Output of a DFT surrogate (not first-principles results):

## Sr10Ga19Ir3Pd3 (space group P-3m1)
ML-r2SCAN results
least unscreened plasma energy over polarisations: 1.80 eV

## VMo3B4 (space group Pmm2)
ML-r2SCAN results
least unscreened plasma energy over polarisations: 5.10 eV

## Mo6BiCuSc6S11 (space group R-3, No. 148)
ML-r2SCAN results
least unscreened plasma energy over polarisations: 1.17 eV

## Cr5VTa2Ti (space group P-3m1, No. 164)
ML-r2SCAN results
least unscreened plasma energy over polarisations: 4.01 eV